Machine-learning estimates, not calculations

rhombohedral Ni3Se2(10-11)/hexagonal KSnAs(10-10) interface by surrogate r2SCAN+rVV10 (remark: this method failed a lab check: work of separation) -> ideal work of separation 0.69 J m⁻²